Estimated by a model fitted to DFT

We ran ML-estimated r2SCAN+rVV10 on P63/mmc AuSn(10-11) on Pm-3m AuZn(100) and found that its interfacial work of separation is 2.1 J/m2. When SrMnO₃ (111) (Pm3̄m) on Si₂N₂O (110) (Cmc2₁) is calculated with ML-estimated r2SCAN+rVV10, the interfacial work of separation is 2.38 J/m2. When Cu₂GeTe₃ (101) (Imm2) on Zr₂Se (010) (Pnnm) is calculated with ML-estimated r2SCAN+rVV10, the interfacial work of separation is 2.06 J/m2. When SrMnO₃ (100) (Pm3̄m) on HfZrO₄ (001) (P1̄) [baddeleyite (001)] is calculated with ML-estimated r2SCAN+rVV10, the interfacial work of separation is 2.41 J/m2.